These calculated values have been blurred a little, so none is exact

formula  symmetry  system  method  remark  result
rutile GeO2  -  +4 state of C atom at an interstitial site  approximate HSE06  -  hopping barrier for long-range diffusion (along [0 0 1]) 1.51 eV
bixbyite In2O3  -  N_O-Zn_In pair  approximate HSE06  -  binding energy (positive if they attract) (between neutral defects) 0.84 eV
HfZrO4  -  Br atom at an interstitial site in the -1 charge state, ordered ferroelectric  approximate r2SCAN  In r2SCAN a form with the displaced host atom further from the guest, or the host further rearranged, lies up to 0.6 eV below the lowest compact form  migration barrier (along [1 0 0]) 1.15 eV
4H-SiC  -  substitutional gallium on the silicon sublattice paired with a fluorine interstitial  approximate HSE06  at or just beyond a band edge in HSE06  transition level above valence band (+1/0) 0.08 eV
m-ZrO2  -  Ti in place of one Zr atom  approximate HSE06  -  thermodynamic charge transition level (+1/0) from the valence band 0.39 eV
wurtzite AlN  -  vacancy-assisted O on N sites (with V_N) in charge state +2  approximate HSE06  The guest and the vacancy have formal charges of one sign, so they may repel, and be kept together only by the definition  activation energy for migration (within the (0 0 1) plane) 4.28 eV
α-quartz SiO2  P3221  first-neighbour pair formed by Li at an interstitial site and C on the Si sublattice  approximate HSE06  C_Si–Li_i can rearrange into a lower defect  pair binding energy at total charge +1 0.08 eV
alpha-Al2O3  -  nearest-neighbour configuration of the Y_Al substitutional defect and a single Ti atom replacing Al  approximate HSE06  -  energy released by the reaction Ti_Al(+1) + Y_Al(0) → Ti_Al–Y_Al(+1) 0.56 eV
β-Ga2O3  -  In_Ga-V_O pair  approximate HSE06  -  pair binding energy (In_Ga(0) + v_O(+2) → In_Ga–v_O(+2)) -0.25 eV
GaP  F-43m  migration of interstitial Ru, zinc-blende, charge +2  approximate HSE06  At the highest saddle the closed shell isn't the lowest electronic state; If the spin changes on the way, to 2 unpaired electrons, the barrier in r2SCAN in the smaller cell could be as low as 1.57 eV  migration energy (in all three dimensions) 1.51 eV
GaAs  F-43m  0 state of Ru_i, zinc-blende, unpaired electrons: 2  approximate r2SCAN  The search reached its limit of time before it had tried every likely hop, so a lower path is likelier than usual  energy barrier for diffusion (excluding formation) (in all three dimensions) 0.55 eV
bulk 2H-MoS2  -  Ti_Mo-V_Mo pair  approximate HSE06  -  binding energy (positive if they attract) (Ti_Mo(0) + v_Mo(0) → Ti_Mo–v_Mo(0)) 0.71 eV
diamond  -  extra, interstitial H atom paired with a H atom at an interstitial site  approximate HSE06  -  Fermi-level-dependent binding energy at the conduction band's bottom -0.15 eV
monoclinic HfO2  P21/c  complex of W occupying one Hf site and S occupying one O site at nearest-neighbour separation  approximate HSE06  some electrons of S_O–W_Hf(-3) may be the host's own; a level of S_O–W_Hf may be missing  thermodynamic -1/-3 level above the valence band 5.2 eV
tetragonal SrTiO3  -  complex of a hydrogen atom at an interstitial site and a hydrogen interstitial  approximate HSE06  sensitive to the host's soft mode; the perfect host can distort, which the reference lacks  binding energy for all-neutral constituents -0.36 eV
β-Si3N4  P63/m  Si on N's site next to Ti on Si's site  approximate HSE06  some electrons of Si_N–Ti_Si(-4) may be the host's own; Si_N–Ti_Si(-4) may not be converged  binding energy associated with Si_N(-1) + Ti_Si(-2) + e⁻ → Si_N–Ti_Si(-4) -0.29 eV
zinc-blende SiGe  -  P on Ge's site next to a vacancy of Ge, an ordered alloy  approximate HSE06  P_Ge–v_Ge(+1) can rearrange into a lower defect; P_Ge–v_Ge can rearrange into a lower defect; v_Ge(0) can rearrange into a lower defect  fixed-charge binding energy for P_Ge(+1) + v_Ge(0) → P_Ge–v_Ge(+1) -0.04 eV
SnO  P4/nmm  diffusing Au interstitials in the +1 charge state, tetragonal  approximate HSE06  -  migration barrier (within the (0 0 1) plane) 0.65 eV
zinc-blende CdTe  -  single In atom replacing Cd with the H_i defect as its nearest neighbour  approximate HSE06  -  pair binding energy for a Fermi level at the valence band's top -0.42 eV
silicon  -  1NN complex of Zn on the Si sublattice with N substituting for Si  approximate HSE06  -  energy gain upon N_Si(+1) + Zn_Si(-1) → N_Si–Zn_Si(0) 2.25 eV
wurtzite ZnO  -  Ag_Zn-Si_Zn complex  approximate HSE06  -  complex binding energy for total charge +1 1.05 eV
α-GaN  -  C on Ga's site next to Fe on Ga's site  approximate HSE06  -  transition level above valence band (+1/0) 2.26 eV
zinc-blende AlAs  F-43m  vacancy on the As site next to a H_i interstitial  approximate HSE06  -  +2/0 level below the conduction band minimum 1.46 eV
cuprite Cu2O  -  nearest-neighbor pair of a vacant Cu site and Mg at a Cu site  approximate HSE06  -  binding energy (positive if they attract) (Mg_Cu(+1) + v_Cu(-1) → Mg_Cu–v_Cu(0)) 2.19 eV
ZB InP  -  Mg_In substitutional defect paired with one Zn atom in place of a host In atom at nearest-neighbour distance  approximate HSE06  -  thermodynamic 0/-2 level above the valence band -0.14 eV
cubic Y2O3  -  1NN complex of Ca occupying one Y site with a single Zr atom replacing Y  approximate HSE06  -  binding energy when E_F lies at the conduction band's bottom 0.04 eV
TiO2  -  interstitial Zn atom [+2], rutile  approximate r2SCAN  -  migration barrier (along [0 0 1]) 0.33 eV